ML estimates for known or invented materials

an ML model of the study of adsorption in HSE06 (starting from r2SCAN+rVV10's structures) run on orthorhombic TcV3B4 in Pmm2, (012) surface finished: adsorption energy E_ads of S at the HSE06 level = -2.6 eV
ML-DFT-r2SCAN run on Nb2AlIn in P4/mmm finished: ħω_p = 4.8 eV
ML-DFT-HSE06 run on triclinic Nd6CsSbC5O9 in P1 finished: electronic dielectric constant = 4.5
ML-DFT-r2SCAN run on V2Pt3S8 in Pbam, Pt and V on each other's sites, charge: 0 finished: formation energy of a close antisite pair = 1.9 eV
ML-r2SCAN+rVV10 with HSE06 band edges run on β′-NbRu(110) deposited on orthorhombic Gd3NbO7(010) (remark: this method failed a lab check; 4f levels left out) finished: Schottky barrier to the conduction band = 1.1 eV
ML-r2SCAN+rVV10 run on amorphous Si0.421C0.579:H (5 at.% H, density 2.329 g/cm³) (remark: a learned potential made the glass) finished: E-modulus = 198 GPa
ML-DFT-r2SCAN run on tetragonal NbZrSi in P4/nmm finished: bulk elastic modulus = 158 GPa
ML-r2SCAN+rVV10 run on hexagonal Ba3GeP2 in P-62m finished: isotropic average of the lattice thermal conductivity tensor at 300 K without isotopic disorder (phonon Boltzmann equation, r2SCAN meta-GGA) = 2.0 W/(m·K)